Properties predicted by machine learning (not simulated directly)

ML-HSE06+SOC run on CdTe/Zn0.1875Cd0.8125Se0.25Te0.75 heterojunction grown on Cd0.5625Mg0.4375Te(001) (remark: this method failed a lab check) finished: conduction band offset (Zn0.1875Cd0.8125Se0.25Te0.75 relative to CdTe) = -0.19 eV
ML-r²SCAN run on crystalline V3Zr/HfO2 interface (remark: a learned potential made the glass; this method failed a lab check) finished: Φ_m,eff = 3.59 eV
ML-r2SCAN, quasi-harmonic to first order run on Ba3MgO9Te2 [P-3m1, no. 164] finished: α_V/3 at 300 K (r2SCAN) = 13.4 ppm/K
ML-r²SCAN run on VRh3 on c-BN(110) finished: interface energy E_int = 3.77 J m-2
ML-r2SCAN with HSE06 band edges run on KSe3Ta [Pnma, no. 62], selenium-site chlorine (ClSe) (remark: further charges may be stable) finished: (+/0) defect level above the top of the valence band = 0.90 eV
ML-HSE06 run on As2O8PdRb4 [P-1, no. 2] finished: predicted E_gap = 4.05 eV
ML-r2SCAN+rVV10 with HSE06 band edges run on trigonal CaMg2Bi2(0001)/cubic LuNiSb(100) heterojunction finished: valence band offset (CaMg2Bi2 relative to LuNiSb) = 0.01 eV
ML-HSE06 run on CuOSeY [P4/nmm, no. 129], yttrium-site zirconium (ZrY) (remark: further charges may be stable) finished: (+/0) defect level above the top of the valence band = 1.83 eV
ML-r2SCAN+rVV10 with HSE06 band edges run on P4/mmm FeNi(101) on P21/c ZrO2(11-1) (remark: this method failed a lab check) finished: Schottky barrier to the conduction band = 1.46 eV
ML-r²SCAN run on CaO6RhSr3 [R-3c, no. 167] (remark: without LO-TO splitting) finished: highest optical phonon frequency at Γ = 590 cm⁻¹
ML-r²SCAN run on amorphous Si93Sc7 oxynitride with 40% N (remark: a learned potential made the glass) finished: formation energy = -2.12 eV/atom
ML-r²SCAN run on non-crystalline Fe0.82Cu0.03P0.15 (remark: a learned potential made the glass; the modulus is about 15% above a fully relaxed glass's) finished: Young's modulus (Y) = 144 GPa
ML-r²SCAN run on Al2Cr4Se9 [P-3c1, no. 165] finished: bulk elastic modulus = 87 GPa
ML-r²SCAN run on Rb2Te2O7 [P1] finished: heat of formation = -1.32 eV/atom
ML-r2SCAN+rVV10 run on BGeO5P [P-1, no. 2] finished: heat of formation = -2.17 eV/atom
ML-r2SCAN+rVV10 with HSE06 band edges run on Ag(001) on Li-ended LiAlO2(101) (γ-LiAlO2 structure) finished: Schottky barrier to the conduction band = 2.90 eV
ML-r²SCAN run on Ta2Fe3Mn7 [P-3m1] finished: bulk elastic modulus = 118 GPa
ML-r²SCAN run on BaMgO4Zr [Pnma, no. 62], (001) surface plane finished: VBM depth below vacuum = 5.27 eV
ML-r²SCAN run on Bi2CdMn3Pb9S16 [P3, no. 143] finished: conduction-band effective mass = 0.47 m_0
ML-r²SCAN run on Mg5Sc3MnSi5Ge3 [P-1], neutral Mn vacancy, Mn-rich finished: E_f = 0.99 eV
ML-r²SCAN run on Ag, dilute S impurity finished: solution energy relative to the elemental solute = 0.40 eV
ML-r2SCAN with HSE06 band edges run on hexagonal BMg3N3, magnesium-site gadolinium (GdMg), in the growth that favours it most (remark: further charges may be stable) finished: E_form (E_F at midgap) = 0.16 eV
ML-r2SCAN+rVV10 with HSE06 band edges run on MoSe2 monolayer on a Fe(100) electrode (remark: this method failed a lab check) finished: Schottky barrier to the conduction band = 0.53 eV
ML-r2SCAN+rVV10 run on SiBYOxNy glass (Si:B:Y = 50:32:18, O:N = 37:63) (remark: a learned potential made the glass) finished: Young's modulus (Y) = 136 GPa